Estimates, from a fitted model

Correction: the ML-estimated volume per atom of ordered K1.5Rb0.5H6N is 14.5 Å³/atom.

Yes — the room-temperature ML-estimated mean atomic volume of Ba1 F17 Ho4 Na3 is 13.37 Å³.

Cd1 F6 K1 Ti1: ML-estimated volume per atom = 15.26 Å^3

RT ML-estimated mean atomic volume of Cl1 Co1 F4 O2: 12.60 Å³

Sample: Ag3PWO7. Known ML-estimated volume per atom: 13.58 Å^3.

Update: Au2 C8 Eu1 N8 Ti16 ML-estimated volume per atom V₀ is 11.18 Å³/atom.

Ga1 Ge1 Ru1 -> ML-estimated atomic volume Ω: 15.02 Å³